Surrogate-model predictions for known or invented materials:

Q: What does ML-r²SCAN+rVV10 give for two-layer VO(OH)2 (remark: this method failed a lab check)?
A: The interfacial work of separation is 0.933 J/m^2.

Task: estimate the ML-r²SCAN+rVV10 result for two-layer HfSeTe (remark: this method failed a lab check).
Answer: interfacial work of separation 0.292 J/m^2

Task: estimate the ML-r²SCAN+rVV10 result for double-layer Bi (remark: this method failed a lab check).
Answer: interfacial work of separation 0.374 J/m^2

Task: estimate the ML-r²SCAN+rVV10 result for two-layer SrGeSe3 (remark: this method failed a lab check).
Answer: interfacial work of separation 0.285 J/m^2

Task: estimate the ML-r²SCAN+rVV10 result for two-layer Mn3Se4 (remark: this method failed a lab check).
Answer: interfacial work of separation 0.458 J/m^2

Task: estimate the ML-r²SCAN+rVV10 result for two-layer CoO2 (remark: this method failed a lab check).
Answer: interfacial work of separation 0.376 J/m^2

Q: What does ML-r²SCAN+rVV10 give for two-layer MgPTe3 (remark: this method failed a lab check)?
A: The interfacial work of separation is 0.247 J/m^2.

Task: estimate the ML-r²SCAN+rVV10 result for two-layer Ta2CS2 (remark: this method failed a lab check).
Answer: interfacial work of separation 0.385 J/m^2

Q: What does ML-r²SCAN+rVV10 give for two-layer LuI3 (remark: this method failed a lab check)?
A: The interfacial work of separation is 0.185 J/m^2.

Task: estimate the ML-r²SCAN+rVV10 result for bilayer CuBiP2Se6 (group 148) (remark: this method failed a lab check).
Answer: interfacial work of separation 0.271 J/m^2

Q: What does ML-r²SCAN+rVV10 give for two-layer WS2 (remark: this method failed a lab check)?
A: The interfacial work of separation is 0.344 J/m^2.

Q: What does ML-r²SCAN+rVV10 give for two-layer RuSe2 (remark: this method failed a lab check)?
A: The interfacial work of separation is 0.435 J/m^2.